A fitted model's guesses for real and hypothetical materials (not first-principles results).

Compound & Symmetry & Functional & Bulk modulus K [GPa] \\
\hline
K3AlIn12Ga2O24 & P-1 & ML-r²SCAN+U & 112 \\
Zr7WB16 & P2/m & ML-DFT (r2SCAN) & 249 \\
Mg2CoO4 & Imma & ML-r²SCAN+U & 163 \\
PtSb$_2$Te$_5$ & R-3m & ML-r²SCAN+rVV10 & 40.8 \\
Th2AlInNiPd & Pnma & ML-DFT (r2SCAN) & 101 \\
Sc$_4$SbTe$_3$ & Pm-3m & ML-r²SCAN+rVV10 & 71 \\
Ni16ZrSi15O48 & P1 & ML-r²SCAN+U & 115 \\
La3Zr9Cu12Pt8Au4 & P-62m & ML-DFT (r2SCAN) & 137 \\